hexagonal TcRu$_{3}$ (space group No. 187); ML-DFT-r2SCAN; plasma frequency: 7.24 eV
tetragonal CaIrZnNi$_{2}$ (space group No. 123); ML-DFT-r2SCAN; plasma frequency: 3.70 eV
tetragonal Cr$_{4}$CuPd$_{24}$Au$_{3}$ (space group No. 123); ML-DFT-r2SCAN; plasma frequency: 3.56 eV
rhombohedral Zr$_{2}$MgC (space group No. 166); ML-DFT-r2SCAN; plasma frequency: 3.39 eV
hexagonal SrIr$_{6}$B$_{4}$ (space group No. 191); ML-DFT-r2SCAN; plasma frequency: 4.67 eV
TiNb3Cr8 (space group P3m1); ML-DFT-r2SCAN; plasma frequency: 3.01 eV
Ca6Ag2Zn (space group Fmmm); ML-DFT-r2SCAN; plasma frequency: 4.29 eV
orthorhombic La$_{2}$Zn$_{15}$Cu$_{4}$BPd$_{7}$ (space group No. 63); ML-DFT-r2SCAN; plasma frequency: 3.48 eV
Pd5AgSn6 (space group P2/m); ML-DFT-r2SCAN; plasma frequency: 6.03 eV
orthorhombic Zr$_{3}$CTe (space group No. 62); ML-DFT-r2SCAN; plasma frequency: 2.32 eV
tetragonal BaPt$_{2}$Ge$_{2}$ (space group No. 129); ML-DFT-r2SCAN; plasma frequency: 4.44 eV
Sc6ZnTe2 (space group P-62m); ML-DFT-r2SCAN; plasma frequency: 2.07 eV
tetragonal BaNiIrGe$_{2}$ (space group No. 119); ML-DFT-r2SCAN; plasma frequency: 3.73 eV
AuCuLuSn (space group C2/m); ML-DFT-r2SCAN; plasma frequency: 4.26 eV
tetragonal CuPdPtZn (space group No. 119); ML-DFT-r2SCAN; plasma frequency: 6.57 eV
triclinic Cu$_{8}$Zn$_{3}$Si (space group No. 1); ML-DFT-r2SCAN; plasma frequency: 6.34 eV